Calculated results with some random noise added

crystal & space group & case & functional & (2-/3-) charge transition level above the VBM [eV] \\
\hline
monoclinic ordered Hf$_{0.5}$Zr$_{0.5}$O$_{2}$ & Pc & scandium–vacancy defect pair (ScHf–VO), long-range-ordered alloy & approximate HSE & 5.53 \\